Machine-learning estimates, not calculations

Compound & Space group & Case & Method & Migration barrier [eV] \\
\hline
polar orthorhombic hafnium(IV) oxide & Pca2₁ & vacancy-assisted diffusion of substitutional selenium on oxygen sites, 2+ charge state & estimated r2SCAN & 1.87 \\